Output of a DFT surrogate for possibly hypothetical materials:

## a-Si₆B₃₀C₆₄ (2.836 g/cm3)
ML-r2SCAN+rVV10 results
remark: a learned potential made the glass
elastic modulus: 423 GPa

## Be₄WSi₃(103) surface [I4/mcm]
ML-r²SCAN results
surface energy γ: 1.30 J/m2

## PrGd₂Ta₃Te₃O₁₈ [C2/c], praseodymium vacancy (v_Pr) diffusion, ion charge: 3, path: the easiest
ML-r2SCAN+U on a learned potential's paths results
Em: 3.26 eV

## ZnP4 [P41212], S on P's site, in the growth that favours it most
ML-r2SCAN with HSE06 band edges results
remark: further charges may be stable
E_form (EF at midgap): 1.12 eV

## Te₂SeO₇ [Pmn2₁], substitutional arsenic on the tellurium site
ML-HSE results
remark: further charges may be stable
(+1/0) charge transition level above the VBM: 1.54 eV

## BaLaZrN₃(100) surface [P2₁/m], from the bulk band edges
ML-r²SCAN results
ionization energy: 1.96 eV

## amorphous Ga92Hf8 oxide
ML-r2SCAN+rVV10 results
remark: a learned potential made the glass
elastic modulus: 121 GPa

## Pa₂O₄S [R3̄m]
ML-HSE results
predicted bandgap: 2.27 eV

## amorphous Si79B21 oxynitride with 47% N
ML-r²SCAN results
remark: a learned potential made the glass
zero-frequency dielectric constant: 5.49

## crystalline Pt3Ru on amorphous ZrO2
ML-r²SCAN results
remark: a learned potential made the glass; this method failed a lab check
effective workfunction Φ_eff: 5.09 eV

## Re (0001)/TiSi₂ (010) (C49 type) stack
ML-r2SCAN+rVV10 results
remark: this method failed a lab check
work of separation W_sep: 4.30 J/m2

## Ga₂V₄S₇ [R3m]
ML-HSE06 with spin-orbit coupling where it matters, averaged at 300 K, over all directions results
average hole effective mass (HSE06): 4.2 m_e

## Zr2Ag on BP(110)
ML-r2SCAN with HSE06 band edges results
remark: this method failed a lab check
Ec − EF at the interface: 1.22 eV

## V₆AuPt [Pm3̄]
ML-r²SCAN results
B0: 177 GPa

## Mn₂Co₄Te₂Mo₃WO₂₁ [C2/c]
ML-r2SCAN+U and HSE06 results
static dielectric constant κ: 11.3

## a-Ge₈S₄₂Se₅₀
ML-r²SCAN results
remark: a learned potential made the glass
zero-frequency dielectric constant: 6.25